{"compound": "Zn2Cu3Bi2Pd3", "space_group": "#12", "method": "ML-r2SCAN", "ħω_p (r²SCAN) [eV]": 4.97}